Q: What does ML-r2SCAN+rVV10 give for Hg₇EuP₁₆ (P-6m2)?
A: The spin polarisation at Fermi level is 36 %.

Q: What does ML-r2SCAN+rVV10 shifted to the HSE06 gap give for HgBiRbCl₆ (P-31c)?
A: The estimated onset above band gap is 0.135 eV.

Task: estimate the ML-r2SCAN result for Sn₃Ca₂O₈ (C2/m) (at 300 kelvin).
Answer: lattice thermal conductivity (c) 13.2 W/(m K)

Q: What does ML-r2SCAN give for Pt₂Ca₃RaO₈ (I4₁/acd) (at 300 kelvin)?
A: The frequency below which heat is carried (90%) is 222 cm-1.

Task: estimate the ML-r2SCAN result for SrB₃Ru₃W₃ (P-3).
Answer: absorption of a small sphere in water (700 to 1350 nm) 4.03 μm²/μm³

Q: What does ML-r2SCAN give for TaRuS₃ (P1)?
A: The permittivity at 633 nm (ε1) is 13.2.

Task: estimate the ML-r2SCAN+rVV10 result for a (001)-oriented surface of CdHg₂MgS₄ (I-42m).
Answer: estimated gap at face 1.15 eV

Task: estimate the ML-r2SCAN+U result for Fe₂KCs₃Ge₂O₈ (C222₁).
Answer: estimated least direct gap 2.64 eV

Task: estimate the ML-r2SCAN+rVV10 shifted to the HSE06 gap result for Sc₂PtS₄ (C2/c).
Answer: estimated onset above band gap 0.231 eV

Q: What does ML-r2SCAN+rVV10 give for NdHg(100) (Pm-3m) on top of Y₂SiO₅(10-1) (C2/c)?
A: The shortest distance across is 2.37 Å.

Q: What does ML-r2SCAN give for Cu₂PtPd₉ (P4/mmm)?
A: The permittivity at 633 nm (ε1) is -16.7.

Q: What does ML-r2SCAN give for AuAgNb (P4/nmm)?
A: The interband ε2 (0.5 eV) is 65.

Q: What does ML-r2SCAN+rVV10 give for a (110)-oriented surface of Sn₇HfBa₁₆S₃₂ (P1)?
A: The estimated gap at face is 2.14 eV.

Q: What does ML-HSE06 give for Hf₃Mg₂O₈ (C2/m)?
A: The estimated least direct gap is 5.83 eV.

Q: What does ML-r2SCAN give for SiRhPdZn (P2/c)?
A: The plasmonic quality −ε1/ε2 at 633 nm is 0.11.

Task: estimate the ML-r2SCAN+rVV10 result for FeCa₂Si (R3m).
Answer: states at Fermi level 0.63 per eV per atom